Estimates from a network trained on simulations (not first-principles results)

formula	symmetry	functional	static dielectric constant κ
Ho4Li5Si4O16F	I-4, no. 82	ML-r2SCAN meta-GGA	10.8